Machine-learning estimates, not calculations

HfZrO4 (Pc), nearest-neighbor pair of a F_i interstitial and indium in place of one hafnium atom, an ordered alloy by estimated HSE06 (remark: shallow levels aren't counted) => transition level above valence band (0/-1) 1.41 eV